Estimates, from a fitted model

Table. ML-estimated Vickers hardness [GPa].
Ga(FeB)2, 9
FeC2 [I4/mmm, tetragonal], 17
MgAl1.6N0.4, 3.9
K5ErO4, 1.7
Bi1.32Sb0.68Te3, 0.8
Ti0.66Hf0.34C [Fm-3m, cubic], 28